Machine-learning estimates, not calculations

{"formula": "wurtzite AlN", "case": "tantalum replacing an aluminum atom next to a beryllium interstitial", "xc": "surrogate HSE06", "remark": "shallow levels aren't counted", "-1/-2 charge-state transition energy above the VBM [eV]": 5.4}
{"formula": "crystalline InGaZnO4, with Ga and Zn ordered in rows", "case": "Be on Zn's site next to interstitial O", "xc": "ML-estimated HSE06", "remark": "shallow levels aren't counted", "transition level above valence band (+2/+1) [eV]": 0.26}
{"formula": "monoclinic ZrO2", "sg": "P21/c", "case": "single Cl interstitial in the first coordination shell of Al at a site normally held by Zr", "xc": "ML-estimated HSE06", "remark": "shallow levels aren't counted", "+2/+1 level, VBM-referenced [eV]": 0.67}
{"formula": "cassiterite (SnO2)", "case": "C_O substitution next to a Li_i interstitial", "xc": "surrogate HSE06", "remark": "shallow levels aren't counted", "+7/+5 level relative to the VBM [eV]": 0.89}
{"formula": "cubic GaAs", "case": "C_Ga-Cr_i complex", "xc": "ML-predicted HSE06", "remark": "shallow levels aren't counted", "transition level for 0/-1 relative to the VBM [eV]": 1.19}
{"formula": "wurtzite ZnO", "sg": "P63mc", "case": "V_Zn defect next to the B-on-Zn substitution", "xc": "ML-predicted HSE06", "remark": "shallow levels aren't counted", "0/-1 ionization level above the VBM [eV]": 0.8}
{"formula": "bixbyite Y2O3", "case": "interstitial O atom directly beside a single Cd atom replacing Y", "xc": "ML-predicted HSE06", "remark": "shallow levels aren't counted", "0/-1 charge-state transition energy above the VBM [eV]": 1.38}
{"formula": "C", "sg": "Fd-3m", "case": "Al on the C sublattice in the first coordination shell of the Ca-on-C substitution", "xc": "ML-HSE06", "remark": "shallow levels aren't counted", "thermodynamic 0/-1 level above the valence band [eV]": 1.82}
{"formula": "quartz-type GeO2", "case": "Li on Ge's site next to N on O's site", "xc": "estimated HSE06", "remark": "shallow levels aren't counted", "transition level for 0/-1 relative to the VBM [eV]": 2.76}
{"formula": "monoclinic HfO2", "case": "Y substituting for Hf beside a S atom occupying an O site", "xc": "surrogate HSE06", "remark": "shallow levels aren't counted", "transition level above valence band (+7/+5) [eV]": 0.54}
{"formula": "zinc-blende SiGe", "case": "B substituting for Ge and the Au-on-Ge substitution on neighbouring sites, an ordered alloy", "xc": "ML-estimated HSE06", "remark": "shallow levels aren't counted", "ε(0/-1) referenced to the valence band edge [eV]": 0.25}
{"formula": "β-Si3N4", "case": "Sn on Si's site next to interstitial Li", "xc": "ML-estimated HSE06", "remark": "shallow levels aren't counted", "-1/-3 thermodynamic level (from VBM) [eV]": 5.61}
{"formula": "silicon", "case": "interstitial Cl next to interstitial Co", "xc": "ML-predicted HSE06", "remark": "shallow levels aren't counted", "transition level above valence band (+2/+1) [eV]": 0.57}
{"formula": "Si2N2O", "sg": "Cmc21", "case": "F_O-Li_i complex", "xc": "surrogate HSE06", "remark": "shallow levels aren't counted", "transition level above valence band (+2/0) [eV]": 2.69}
{"formula": "2H-MoS2", "sg": "P63/mmc", "case": "La_Mo substitution paired with Ta at a Mo site", "xc": "surrogate HSE06", "remark": "shallow levels aren't counted", "ε(+1/0) referenced to the valence band edge [eV]": 0.03}
{"formula": "wurtzite GaN", "sg": "P63mc", "case": "substitutional calcium on the gallium sublattice next to yttrium replacing a gallium atom", "xc": "ML-HSE06", "remark": "shallow levels aren't counted", "ε(0/-1) − E_V [eV]": 0.55}